Machine-learning estimates, not calculations

HfO2 in Pca21, +2 state of Re in interstitial configuration, polar orthorhombic; ML-estimated r2SCAN; hopping barrier for long-range diffusion 2.88 eV